# A fitted model's guesses for real and hypothetical materials (not first-principles results)

crystal & space group & system & functional & remark & result \\
\hline
Mg2Ti5Ge2Bi5 & C2/m & - & ML-r²SCAN+rVV10 & - & E_form -0.33 eV atom⁻¹ \\
In8GeO14 & Pmc21 & - & ML-r2SCAN & without LO-TO splitting & highest-frequency Γ mode without LO–TO splitting 753 cm⁻¹ \\
orthorhombic IrNb₃N (110) surface & Cmcm, #63 & - & ML-r²SCAN+rVV10 & - & WF 3.89 eV \\
Na2CoV2O7 & P-421m & - & ML-HSE06 & - & high-frequency dielectric constant 2.98 \\
hexagonal Re & P6₃/mmc, #194 & dilute solid solution of copper & ML-r2SCAN & - & solution energy relative to the elemental solute 0.74 eV \\
ScZn₁₂/Si (111) contact & - & - & ML-r2SCAN & - & interfacial energy 0.80 J m-2 \\
trigonal NbHf₂Ga₃Ca₃O₁₄ & P321, #150 & - & ML-r2SCAN & - & effective mass of a hole (m*_h) 5.0 m_0 \\
cubic Ga₆SrP₂ & Pa-3, #205 & - & ML-r2SCAN & - & predicted energy band gap 0.00 eV \\
rhombohedral Ag₃YS₃ & R-3, #148 & neutral Ag monovacancy, Ag-rich & ML-r²SCAN+rVV10 & - & defect formation energy 0.72 eV \\
triclinic Ce₃Na₂CsSi₃S₁₂ & P-1, #2 & - & ML-r²SCAN+rVV10 & without LO-TO splitting & highest-frequency Γ mode without LO–TO splitting 601 cm⁻¹ \\
monoclinic SiSe₂O₈ & C2/c, #15 & - & ML-r2SCAN & - & clamped-ion permittivity ε_∞ computed with the r2SCAN functional 2.70 \\
orthorhombic ScAgSrTe₂Se & Cmcm, #63 & - & ML-r²SCAN+rVV10 & - & effective mass of a hole (m*_h) 0.45 m_0 \\
Sc3Cu4Si2 & P-62m & (10-10) surface & an ML model of the study of adsorption in HSE06+D4 (starting from r²SCAN's structures) & - & S* adsorption energy ΔE_ads (hybrid DFT, HSE06+D4) -3.47 eV \\
Ga₀.₃₇₅In₀.₆₂₅As/GaAs heterojunction, strained to InP (001) & - & - & ML-HSE06+SOC & this method failed a lab check & valence band lineup (In₀.₆₂₅Ga₀.₃₇₅As measured from GaAs) -0.13 eV \\
triclinic ZnCa₂F₈ & P-1, #2 & - & ML-r2SCAN & - & B_0 60 GPa \\
monoclinic Zn₂Ti₂Sc₉La₃N₁₆ & C2/m, #12 & - & ML-r²SCAN, over all directions & - & CBM effective mass 0.52 m_0 \\